These calculated values have been blurred a little, so none is exact

compound	symmetry	case	theory	result
zinc oxide	-	Ag-for-Zn substitution next to an O vacancy defect	approximate HSE06	binding energy of the complex ((Ag_Zn-v_O)²⁺ from Ag_Zn⁰ + v_O²⁺, positive if bound) 1.06 eV
scandium oxide	No. 206	Zr_i migration, bixbyite, q = +2	approximate r2SCAN	ΔE_m for 3D migration 1.49 eV